Machine-learning estimates, not calculations

ML-estimated HSE06 predicts that Nb on W's site next to Ti on W's site in bulk 2H-WS2 (remark: shallow levels aren't counted) has a -1/-2 transition level relative to the CBM (downward) of 0.84 eV.
ML-predicted HSE06 gives the Si_Hf-Li_i complex in monoclinic HfO2 (remark: shallow levels aren't counted) a E_C − ε(0/-1) of 1.06 eV.
ML-HSE06 predicts that Mo on La's site next to interstitial F in A-La2O3 (remark: shallow levels aren't counted) has a E_C − ε(-1/-2) of 0.88 eV.
ML-HSE06 gives one Zn atom in an interstitial position adjacent to one Sn atom in place of a host Zn atom in wurtzite ZnO (P63mc) (remark: shallow levels aren't counted) a transition level below conduction band (+4/+2) of 1.08 eV.
ML-estimated HSE06 gives the As_Zr substitutional defect in the first coordination shell of the Cl-on-O substitution in monoclinic ZrO2 (remark: shallow levels aren't counted) a transition level below conduction band (+4/+2) of 4.91 eV.
surrogate HSE06 gives tin substituting for gallium paired with an extra, interstitial beryllium atom in zinc-blende GaAs (remark: shallow levels aren't counted) a depth of the +3/+1 level below the CBM of 0.78 eV.
estimated HSE06 gives beryllium replacing a zinc atom paired with calcium at a zinc site in crystalline InGaZnO4, with Ga and Zn ordered in rows (remark: shallow levels aren't counted) a transition level below conduction band (+1/0) of 2.55 eV.
surrogate HSE06 predicts that a vacant P site as a nearest neighbour of a single Ta atom replacing In in zinc-blende InP (F-43m) (remark: shallow levels aren't counted) has a transition level below conduction band (0/-1) of 0.05 eV.
estimated HSE06 gives P on O's site next to interstitial Mn in tetragonal SrTiO3 (I4/mcm) (remark: shallow levels aren't counted) a +5/+3 thermodynamic level below the CBM of 1.66 eV.
ML-estimated HSE06 predicts that Sc occupying one Si site with Zn occupying one Si site as its nearest neighbour in β-Si3N4 (remark: shallow levels aren't counted) has a ε(+1/0) measured down from the conduction band edge of 5.63 eV.
ML-HSE06 predicts that the first-neighbour pair formed by the P-on-Si substitution and the Cu_i defect in c-Si (remark: shallow levels aren't counted) has a E_C − ε(+1/0) of 0.4 eV.
surrogate HSE06 predicts that the Ge_B-Se_N complex in bulk hexagonal BN (remark: shallow levels aren't counted) has a ε(0/-1) measured down from the conduction band edge of 0.07 eV.